Properties predicted by machine learning for materials that may not exist (not first-principles results):

With ML-r²SCAN+rVV10 with HSE06 band edges, we obtain for the Pd (111)/CaPtO3 (010) interface (remark: this method failed a lab check) an electron barrier of 1.64 eV.

Calculations on Pm-3m RuAl(110) on Fm-3m LiBr(100), fit 2 with ML-r²SCAN+rVV10 with HSE06 band edges (remark: this method failed a lab check) yield an electron barrier of 2.87 eV.